Estimates for ideal, clean interfaces

compound	method	remark	work of separation [J/m²]
rhombohedral BaGeF$_{6}$ (01-12)/cubic CaO (100)	ML-estimated r2SCAN+rVV10	-	0.45
SnSe (010) (Cmcm)/orthorhombic BiInO$_{3}$ (110)	ML-estimated r2SCAN+rVV10	-	0.48
rhombohedral Ba$_{2}$PCl (0001)/trigonal SiO$_{2}$ (10-10)	ML-estimated r2SCAN+rVV10	-	1.5
H-phase Ti$_{2}$AlN (0001)/orthorhombic BaAg$_{2}$ (011)	ML-estimated r2SCAN+rVV10	-	2.23
NaCl-type PaAs (100)/tetragonal NbP (001)	ML-estimated r2SCAN+rVV10	-	3.41
cubic Ca$_{3}$SnO (110)/tetragonal Cu$_{2}$CdSiTe$_{4}$ (110)	ML-estimated r2SCAN+rVV10	-	1.31
TiSi$_{2}$ (001) (Fddd)/monoclinic MoO$_{2}$ (10-1)	ML-estimated r2SCAN+rVV10	-	2.32
cubic YMg (100)/zinc-blende AgI (110)	ML-estimated r2SCAN+rVV10	this method failed a lab check: work of separation	1.82
hexagonal HfB$_{2}$ (10-11)/ε-Ni$_{3}$N (10-11)	ML-estimated r2SCAN+rVV10	-	5.06
full-Heusler Co$_{2}$FeAl (111)/orthorhombic NiSi (001)	ML-estimated r2SCAN+rVV10	-	4.39
Pm-3m SrTl(100) on P42/mnm TiO2(100)	ML-estimated r2SCAN+rVV10	this method failed a lab check: work of separation	1.71
hexagonal NbN (10-10)/tetragonal TlInSe$_{2}$ (211)	ML-estimated r2SCAN+rVV10	this method failed a lab check: work of separation	0.64
cubic TiC (100)/monoclinic SrBi$_{2}$O$_{4}$ (100)	ML-estimated r2SCAN+rVV10	this method failed a lab check: work of separation	0.56
cubic HoTe (100)/B2 NdCd (100)	ML-estimated r2SCAN+rVV10	-	1.33
body-centered cubic Mo (110)/rhombohedral MnTiO$_{3}$ (01-12)	ML-estimated r2SCAN+rVV10	this method failed a lab check: work of separation	2.2
hexagonal MoC (10-10)/hexagonal PdTe (10-10)	ML-estimated r2SCAN+rVV10	-	2
P-6m2 MoC(11-20) on P63/mmc CuAlO2(11-20)	ML-estimated r2SCAN+rVV10	this method failed a lab check: work of separation	2.49
P63/mmc Mo2GaC(0001) on P-3m1 TiSe2(0001)	ML-estimated r2SCAN+rVV10	-	2.39
TiSi$_{2}$ (010) (Cmcm)/trigonal ZrTe$_{2}$ (0001)	ML-estimated r2SCAN+rVV10	-	1.34
C2/m TaAs2(20-1) on Cmcm TiSi2(001)	ML-estimated r2SCAN+rVV10	-	2.49
cubic LaPd$_{3}$ (100)/GdFeO3-type SrRuO$_{3}$ (010)	ML-estimated r2SCAN+rVV10	-	3.54
tetragonal CoPt (100)/orthorhombic Al$_{2}$TiO$_{5}$ (011)	ML-estimated r2SCAN+rVV10	this method failed a lab check: work of separation	0.99
tetragonal SrNb$_{4}$O$_{6}$ (001)/tetragonal CuAu (001)	ML-estimated r2SCAN+rVV10	-	1.75
R-3c Ni3C(11-23) on P6/mmm YSi2(11-20)	ML-estimated r2SCAN+rVV10	-	3.23
pyrochlore Bi$_{2}$Ir$_{2}$O$_{7}$ (111)/trigonal Ni$_{2}$In$_{3}$ (0001)	ML-estimated r2SCAN+rVV10	-	1.61
hexagonal WC (10-10)/chalcopyrite MgGeAs$_{2}$ (110)	ML-estimated r2SCAN+rVV10	this method failed a lab check: work of separation	1.64
tetragonal Ta$_{2}$Si (211)/hexagonal Co (10-11)	ML-estimated r2SCAN+rVV10	-	4.64
tetragonal Th$_{2}$N$_{2}$Te (103)/cubic Cs$_{2}$GeF$_{6}$ (110)	ML-estimated r2SCAN+rVV10	-	0.61
palmierite-type Ba$_{3}$V$_{2}$O$_{8}$ (0001)/cubic AlAs (110)	ML-estimated r2SCAN+rVV10	-	0.39
cubic GeTe (100)/tetragonal ZnSnAs$_{2}$ (100)	ML-estimated r2SCAN+rVV10	-	0.83
hexagonal Ti (0001)/β-ZrMo$_{2}$O$_{8}$ (20-1)	ML-estimated r2SCAN+rVV10	this method failed a lab check: work of separation	4.89
cubic YSb (100)/full-Heusler Co$_{2}$MnGe (110)	ML-estimated r2SCAN+rVV10	-	2.03